Rough figures, taken from calculations and perturbed at random.

At the approximate HSE level, the Eb ((Ga_{Al}–Oᵢ)⁴⁻ from Ga_{Al}²⁻ + Oᵢ²⁻, positive means attraction) for the (Ga_{Al} + Oᵢ) complex in sapphire (Al₂O₃) (remark: some electrons of Ga_Al–O_i(-4) may be the host's own; Ga_Al–O_i(-4) may not be converged; some electrons of Ga_Al(-2) may be the host's own) is -0.44 eV.
Next is the junction between β-Al₁.₂₅In₀.₅Ga₀.₂₅O₃ and β-Ga₀.₇₅Al₁.₂₅O₃ on β-Ga₂O₃(010), where approximate dielectric-dependent hybrid + spin-orbit coupling puts the electron barrier from β-Al₁.₂₅In₀.₅Ga₀.₂₅O₃ into β-Al₁.₂₅Ga₀.₇₅O₃ at 0.82 eV.
For Cu dissolved in Ru at 700 K, the approximate r²SCAN segregation energy at the most favorable site is about -0.8 eV.
[approximate HSE] The Eb (neutral pair from neutral constituents, positive means attraction) for the (Ga_{Si} + Oᵢ) complex in zincblende Si₀.₅Ge₀.₅ (ordered alloy) is -0.20 eV.
Question: For the (V_{N} + Hᵢ) complex in β-Si₃N₄ (P6₃/m) (remark: the host may rearrange around v_N–H_i(0)), what is the metastable acceptor ionization energy (0/-) in approximate HSE? Answer: 4.9 eV.
Modelling Al on Ti's site in rutile TiO2 (P42/mnm) (remark: sensitive to the host's soft mode) with approximate HSE, one finds that the (0/-) charge transition level below the CBM is about 3.14 eV.
For reference, the approximate r²SCAN 3D migration energy barrier Em for Sn interstitial migration in GaAs (F4̄3m, zinc-blende, q = +2) is about 1.71 eV.
